Q: What does ML-HSE06 give for a-Ge$_{46}$Si$_{18}$Se$_{36}$ (remark: a learned potential made the glass)?
A: The estimated bandgap energy with band tails omitted is 1.7 eV.